# Surrogate-model predictions for real and hypothetical materials

We ran ML-DFT-r2SCAN on La2Ti2NbSbO12 [P2/c] (at 300 K) and found that its isotope-pure lattice thermal conductivity (LTC) is 2.65 W/m·K.
We ran ML-HSE06 with spin–orbit coupling on the interface of In0.1875Al0.125Ga0.6875As with AlP, pseudomorphic on GaP0.5625Sb0.4375(001) (remark: this method failed a lab check) and found that its valence-band offset (first layer minus the second layer) is 0.77 eV.
When Sc5Si3 in contact with AlSb(001) is calculated with ML-DFT-r2SCAN, the interfacial energy is 0.33 J/m^2.
When NiCo3Fe3HoGe12 [I-43m, No. 217] is calculated with ML-DFT-r2SCAN, the B0 is 130 GPa.
When ZrGe2 in contact with InAlAs2(110) is calculated with ML-DFT-r2SCAN, the interfacial energy is 0.58 J/m^2.
We ran ML-r2SCAN+rVV10 on TcHgTl2Cl8 [P2/c, No. 13] and found that its CBM effective mass is 8.5 m_e.
We ran ML-DFT-r2SCAN on SnAg4La5 [P4/mmm, No. 123] and found that its estimated VBM–CBM gap is 0.00 eV.
When an Ir(111) coating on LiNbO3(11−20) is calculated with ML-r2SCAN+rVV10 with HSE06 band edges, the n-SBH is 1.45 eV.
We ran ML-r2SCAN+rVV10 on amorphous ZrO2-SiO2-TiO2 (molar ratio 68:27:5) (remark: a learned potential made the glass) and found that its mass density is 4.54 g/cm^3.
We ran ML-r2SCAN, quasi-harmonic to first order on Li2Cs2GeO4 [P-1, No. 2] and found that its mean linear thermal expansion coefficient at 300 K from r2SCAN is 22.0 ppm/°C.
We ran ML-DFT-r2SCAN on an amorphous SiO2/HfO2 stack with an oxide layer whose cations are 75% tin and 25% zirconium (remark: a learned potential made the glass; this method failed a lab check; the HfO2 is largely crystalline) and found that its Vth change is -0.057 V.
We ran ML-r2SCAN+U on MgV2O4 [P21/m] and found that its B0 is 144 GPa.